A fitted model's guesses for possibly hypothetical materials (not calculations)

With ML-DFT-r2SCAN, we obtain for Lu₆Zr₂₁C₂₆ (I4mm) an incompressibility of 201 GPa.

With ML-DFT-r2SCAN, we obtain for NbPtSi on SiGe(001) an interface energy per unit area of 1.14 J/m2.

With ML-DFT-r2SCAN, we obtain for CaTh₃FeCo₆Si₅ (R3̄m) a free-carrier plasma frequency of 2.64 eV.

Calculations on the (100) face of Cu₂BeSiTe₂S₂ (C2) (from the bulk band edges) with ML-DFT-HSE06 yield an ionisation energy of 4.93 eV.

With ML-DFT-r2SCAN, we obtain for amorphous Zn56Sn37In4Al3 oxide (remark: a learned potential made the glass) a static dielectric constant ε_0 of 14.3.

With ML-r2SCAN+rVV10, quasi-harmonic to first order, we obtain for Zr₅Si₃ (P6₃/mcm) an average linear CTE at 300 K (r2SCAN) of 7.0 ×10⁻⁶ K⁻¹.

With ML-DFT-r2SCAN, we obtain for Lu₂ScN₃ (I4/mmm) an incompressibility of 192 GPa.

Calculations on the junction between InAs and Ga₀.₅In₀.₅As on GaSb(110) with ML-HSE06 + spin-orbit coupling (remark: this method failed a lab check) yield a conduction band offset of In₀.₅Ga₀.₅As with respect to InAs of -0.09 eV.